Machine-learning estimates, not calculations

a hexagonal La(0001)/hexagonal Co(10-10) stack was studied in ML-estimated r2SCAN+rVV10, where its work of separation (WoS) equals 3.49 J m⁻².
Within ML-estimated r2SCAN+rVV10, P63/mmc Ho(10-10) on P4/mmm CuAu(101) is found to have a work of separation (WoS) of 3.23 J m⁻².